1L WSSe (Se side down)/Ca2N | ML-r2SCAN+rVV10 with HSE06 band edges (remark: this method failed a lab check) | Schottky barrier height for electrons 0.48 eV
β-Ga2O3/β-AlGaO3 on β-In0.25Ga1.75O3(010) | an ML model of a dielectric-dependent hybrid + spin-orbit coupling (remark: this method failed a lab check) | conduction-band edge of β-AlGaO3 above that of β-Ga2O3 1.02 eV